Estimated by a model fitted to DFT

CuMnAs (001) (P4/nmm)/ZnGa2S4 (100) (I-4)
functional: ML-estimated r2SCAN+rVV10
remark: this method failed a lab check: work of separation
W_sep: 1.4 J/m^2